Estimates for ideal, clean interfaces

According to ML-predicted r2SCAN+rVV10, cubic LaSb(100)/orthorhombic Mg2SiO4(100) (remark: this method failed a lab check: work of separation) has a work per unit area to separate the interface into two free surfaces of 1 J/m2.
At the ML-predicted r2SCAN+rVV10 level, CsCl-type TbMg(111)/B2 TmTl(111) shows a work per unit area to separate the interface into two free surfaces of 2.9 J/m2.